Machine-learning estimates, not calculations

- P4/mmm FePt(101)/R-3m Ba2NF(10-14) interface: ML-predicted r2SCAN+rVV10 (remark: this method failed a lab check: work of separation) work of separation 1.02 J/m²